Estimates for ideal, clean interfaces

{"formula": "P-3m1 HfS2(0001) on Pnnm CaCl2(010)", "xc": "ML-r²SCAN+rVV10", "work of separation [J/m²]": 0.17}
{"formula": "BaNbO3 (100) [Pm-3m] with an yttrium disilicide (11-20) [P6/mmm] overlayer", "xc": "ML-r²SCAN+rVV10", "work of separation [J/m²]": 1.52}
{"formula": "beryllium telluride (110) [F-43m] with a SrAg5 (0001) [P6/mmm] overlayer", "xc": "ML-r²SCAN+rVV10", "remark": "this method failed a lab check: work of separation", "work of separation [J/m²]": 0.89}
{"formula": "Pm-3n V3Sn(110) on Pbcn V2C(010)", "xc": "ML-r²SCAN+rVV10", "work of separation [J/m²]": 6.14}
{"formula": "indium monoselenide (0001) [P-6m2] with a nickel monosilicide (001) [Pnma] overlayer", "xc": "ML-r²SCAN+rVV10", "remark": "this method failed a lab check: work of separation", "work of separation [J/m²]": 0.47}
{"formula": "ceria (110) [Fm-3m] with a tin dioxide (110) [P42/mnm] overlayer", "xc": "ML-r²SCAN+rVV10", "work of separation [J/m²]": 1.3}
{"formula": "holmium oxide (110) [Ia-3] with a Ba3SnO (110) [Pm-3m] overlayer", "xc": "ML-r²SCAN+rVV10", "remark": "this method failed a lab check: work of separation", "work of separation [J/m²]": 1.18}
{"formula": "ditellurium pentoxide (001) [P21] with a Ta2GaC (0001) [P63/mmc] overlayer", "xc": "ML-r²SCAN+rVV10", "remark": "this method failed a lab check: work of separation", "work of separation [J/m²]": 3.56}
{"formula": "titanium trialuminide (101) [I4/mmm] with a Co2AlSi2 (11-20) [P-3m1] overlayer", "xc": "ML-r²SCAN+rVV10", "work of separation [J/m²]": 3.22}
{"formula": "yttrium oxyfluoride (0001) [R-3m] with a Co2MnSi (111) [Fm-3m] overlayer", "xc": "ML-r²SCAN+rVV10", "remark": "this method failed a lab check: work of separation", "work of separation [J/m²]": 1.02}
{"formula": "tungsten carbide-structured molybdenum monocarbide (10−11) covered by sodium (110)", "xc": "ML-r²SCAN+rVV10", "remark": "this method has passed no lab check, and failed one on pairs that react", "work of separation [J/m²]": 1.32}
{"formula": "yttrium dodecaboride (110) [Fm-3m] with a PdCu3 (110) [Pm-3m] overlayer", "xc": "ML-r²SCAN+rVV10", "work of separation [J/m²]": 3.5}
{"formula": "VIr3 (100) [Pm-3m] with a ZrMo2 (111) [Fd-3m] overlayer", "xc": "ML-r²SCAN+rVV10", "work of separation [J/m²]": 6.15}
{"formula": "Pd3S (001) [Cmcm] with a MgPd (110) [Pm-3m] overlayer", "xc": "ML-r²SCAN+rVV10", "work of separation [J/m²]": 2.39}
{"formula": "Ti5Al2C3 (0001) [R-3m] with a LaRu2 (100) [Fd-3m] overlayer", "xc": "ML-r²SCAN+rVV10", "work of separation [J/m²]": 3.94}
{"formula": "indium fluoride (01-12) [R-3c] with a Pd2B (010) [Pnnm] overlayer", "xc": "ML-r²SCAN+rVV10", "remark": "this method failed a lab check: work of separation", "work of separation [J/m²]": 0.99}
{"formula": "bismuth ferrite (11-20) [R3c] with a lanthanum chromite (100) [Pnma] overlayer", "xc": "ML-r²SCAN+rVV10", "work of separation [J/m²]": 2.67}
{"formula": "sodium antimonide (10-10) [P63/mmc] with a zinc metavanadate (001) [C2/m] overlayer", "xc": "ML-r²SCAN+rVV10", "work of separation [J/m²]": 0.88}
{"formula": "P4/mmm TiAl(001) on P4/mmm BaNb4O6(001)", "xc": "ML-r²SCAN+rVV10", "work of separation [J/m²]": 2.83}
{"formula": "praseodymium aluminate (0001) [R-3c] with a titanium aluminum carbide 312 (0001) [P63/mmc] overlayer", "xc": "ML-r²SCAN+rVV10", "remark": "this method failed a lab check: work of separation", "work of separation [J/m²]": 2.1}
{"formula": "YGe3 (021) [Cmcm] with a nickel germanide (001) [Pnma] overlayer", "xc": "ML-r²SCAN+rVV10", "work of separation [J/m²]": 1.85}
{"formula": "germanium difluoride (100) [P212121] with a cobalt (100) [Fm-3m] overlayer", "xc": "ML-r²SCAN+rVV10", "remark": "this method failed a lab check: work of separation", "work of separation [J/m²]": 1.06}
{"formula": "lead sulfide (111) [Fm-3m] with a Zr2N2S (0001) [P63/mmc] overlayer", "xc": "ML-r²SCAN+rVV10", "work of separation [J/m²]": 0.44}
{"formula": "Pm-3m Pd3Sn(110) on Pm-3m ZrRu(110)", "xc": "ML-r²SCAN+rVV10", "work of separation [J/m²]": 3.73}
{"formula": "P63/mmc Ti2InN(0001) on P63/mmc AuSn(0001)", "xc": "ML-r²SCAN+rVV10", "work of separation [J/m²]": 3.63}
{"formula": "RbDyO2 (0001) [R-3m] with a tantalum phosphide (101) [I41md] overlayer", "xc": "ML-r²SCAN+rVV10", "remark": "this method failed a lab check: work of separation", "work of separation [J/m²]": 0.59}
{"formula": "indium monotelluride (100) [Fm-3m] with a LaZn (110) [Pm-3m] overlayer", "xc": "ML-r²SCAN+rVV10", "work of separation [J/m²]": 1.49}
{"formula": "LuIr2 (110) [Fd-3m] with a titanium diboride (10-11) [P6/mmm] overlayer", "xc": "ML-r²SCAN+rVV10", "work of separation [J/m²]": 4.34}
{"formula": "Fd-3m YNi2(110) on P63/mmc NiAs(10-10)", "xc": "ML-r²SCAN+rVV10", "work of separation [J/m²]": 3.24}
{"formula": "gallium antimonide (100) [F-43m] with a tantalum carbide (100) [Fm-3m] overlayer", "xc": "ML-r²SCAN+rVV10", "remark": "this method failed a lab check: work of separation", "work of separation [J/m²]": 1.27}
{"formula": "magnesium iodide (0001) [P-3m1] with a NaInSe2 (01-12) [R-3m] overlayer", "xc": "ML-r²SCAN+rVV10", "work of separation [J/m²]": 0.17}
{"formula": "calcium pyrovanadate (001) [P-1] with a VTc (110) [Pm-3m] overlayer", "xc": "ML-r²SCAN+rVV10", "remark": "this method failed a lab check: work of separation", "work of separation [J/m²]": 1.93}